Learned estimates of DFT results for known or invented materials (not calculations).

When ZrCr₄Co₅B₃W₉ in Amm2 is calculated with ML-r2SCAN, the Young's modulus is 377 GPa.
When Au on Ba's site in BaAu2MgS4 in C2221 is calculated with ML-HSE06 (remark: further charges may be stable), the transition level below conduction band (0/-1) is 1.32 eV.
When Ni₂Ru₅Sc₂As in P4/mbm is calculated with ML-r2SCAN, the interband ε2 (0.75 eV) is 54.
When the RuO₂(100)/Ag₂GeO₃(001) interface is calculated with ML-r2SCAN+rVV10, the interface dipole is 0.11 eV.
When Sc₂CoTeS₃ in P1 is calculated with ML-r2SCAN+rVV10, the Poisson ratio is 0.269.
When Au2Ru12Si7 in P-6 is calculated with ML-r2SCAN, the states at Fermi level is 0.68 per eV per atom.
When BaAgLiGeS4 in C2 is calculated with ML-r2SCAN+rVV10 and r2SCAN, the largest longitudinal g is 52 mV m/N.
We ran ML-r2SCAN on cubic pyrochlore Sc₂Ge₂O₇ and found that its reflectance below the gap is 0.124.
When Hg₃Sn₄In₁₄Sr₉S₈ in P4mm is calculated with ML-r2SCAN+rVV10, the Young's modulus is 62 GPa.
When RhBaO₃ in R3̄m is calculated with ML-r2SCAN, the vibrational free energy (1000 K) is -272 meV/atom.
When InNi₂Ca₃La₂ in Cm is calculated with ML-r2SCAN, the interband ε2 (0.75 eV) is 43.2.
We ran ML-r2SCAN on amorphous Fe₇₀Hf₁₆Si₁₄ (remark: a learned potential made the glass) and found that its mean coordination is 12.4.
When Ga₂Rh₂Ba in I4/mmm is calculated with ML-r2SCAN, the lowest plasmon is 11.6 eV.
When Ga₄CuNi₂In in R3̄m is calculated with ML-r2SCAN, the reflectance (450 nm) is 58.0 %.
When Ba₆Zn₆SiBiP in P3̄m1 is calculated with ML-r2SCAN, the daylight through a 10 nm film is 32.1 %.
When RhTaSb in F4̄3m is calculated with ML-r2SCAN, the interband ε2 (1.25 eV) is 5.31.
We ran ML-r2SCAN+U on Mo₃K₅Cs₂O₁₃ in P2/c and found that its net magnetic moment is 0.027 μB/atom.
When Sr4CoTaO8 in Cmmm is calculated with ML-r2SCAN+U, the electronic polarisability is 24.0 Å³ per formula unit.
When Cs5K19Te12 in P-62m is calculated with ML-HSEsol, the volume is 43.5 Å³/atom.
When AgLaOTe in P4/nmm is calculated with ML-r2SCAN shifted to the HSE06 gap, the refractive index at 589 nm (across c) is 2.98.
We ran ML-r2SCAN on Mg6Ta2BiCl3O11 in P-1 and found that its vibrational free energy (600 K) is -58 meV/atom.
We ran ML-r2SCAN on Zn₂Sc in Fd3̄m and found that its lowest plasmon is 13.3 eV.
When Au₂Pd₃Sn₄Ag₅ in P4mm is calculated with ML-r2SCAN, the highest plasma frequency is 6.41 eV.
We ran ML-r2SCAN on Rh₃PdOs₆Nb₆ in Cmme and found that its net magnetic moment is 0.000 μB/atom.
We ran ML-HSE06 on BaNaBiRuO5 in P3m1 and found that its refractive index is 2.40.
When PbAl₂Pd₂Ir in P4/nmm is calculated with ML-r2SCAN, the resistivity times mean free path along best axis is 12.3 ×10⁻¹⁶ Ω m².
We ran ML-r2SCAN on Mn2Ga4Ir3Rh3 in Cmmm and found that its mean interband ε2 from 800 to 2500 nm is 28.8.
When Sm2Ga2TeSeS4 in Cmc21 is calculated with ML-HSE06 (remark: 4f levels left out), the estimated least direct gap is 2.29 eV.
We ran ML-HSE06 on Li2Mg10Al5Ag3Se20 in Pmn21 and found that its electronic polarisability is 80 Å³ per formula unit.
When AlMn₂Na₂Te₅ in C2 is calculated with ML-r2SCAN, the size of the spin polarisation at Fermi level is 100.0 %.
We ran ML-r2SCAN on Sc3AgHg in Cmcm and found that its resistivity times mean free path along best axis is 15.2 ×10⁻¹⁶ Ω m².
When Ag₄SF₂ in P2₁/c is calculated with ML-r2SCAN+U+rVV10, the hydrostatic bulk modulus is 60 GPa.